{"formula": "Pd", "sg": "Fm-3m", "case": "dilute Ba solute", "xc": "ML-r2SCAN", "impurity solution energy relative to its pure element [eV]": 0.56}